{"formula": "monoclinic B2WO6", "sg": "C2/m", "case": "(2 0 -1) face", "xc": "ML-r2SCAN meta-GGA", "ionization potential [eV]": 8.51}